Machine-learning estimates, not calculations

1. MgF₂(100) covered by Sr(001): ML-predicted r2SCAN+rVV10 (remark: this method failed a lab check: a work of adhesion's change between two substrates) work of separation 0.41 J/m^2
2. cubic MgAg(110)/hexagonal PrBr₃(112̄0): ML-predicted r2SCAN+rVV10 (remark: this method failed a lab check: work of separation) work of separation 0.36 J/m^2
3. Fm-3m ScSe(100) on I-42m Cu2WS4(001): ML-predicted r2SCAN+rVV10 (remark: this method failed a lab check: work of separation) work of separation 0.97 J/m^2
4. orthorhombic Ti₃B₄(001)/trigonal Er₂O₂Se(0001): ML-predicted r2SCAN+rVV10 (remark: this method failed a lab check: work of separation) work of separation 2.08 J/m^2
5. P21/m Pt6Si5(001) on Cmcm ScSi(010): ML-predicted r2SCAN+rVV10 work of separation 2.99 J/m^2
6. hexagonal Sc₅Si₃(0001)/hexagonal Sc₅Ge₃(0001): ML-predicted r2SCAN+rVV10 work of separation 3.22 J/m^2
7. orthorhombic W₂C(101)/rhombohedral RbErO₂(0001): ML-predicted r2SCAN+rVV10 (remark: this method failed a lab check: work of separation) work of separation 0.56 J/m^2
8. orthorhombic YGe₃(010)/cubic ScAl₃(100): ML-predicted r2SCAN+rVV10 work of separation 2.72 J/m^2